Machine-learning estimates, not calculations

Within ML-predicted r²SCAN+rVV10, platinum silicide (011) on palladium(100) is found to have a work of separation of 3.88 J/m².
Within ML-predicted r²SCAN+rVV10, silver bromide (100) on InGaO$_{3}$(11-20) is found to have a work of separation of 0.99 J/m².